Estimates from a network trained on simulations for materials that may not exist (not calculations):

compound, space group, method, shear modulus [GPa]
K3Sc(O2)4, I-42m, ML-r2SCAN+rVV10, 22.2
KCu4Hg2BeN16, P-3m1, ML-r2SCAN+rVV10, 13.2
CaScAg4In2, R-3m, ML-r²SCAN, 23.0
ZrSi2N4, R-3, ML-r²SCAN, 73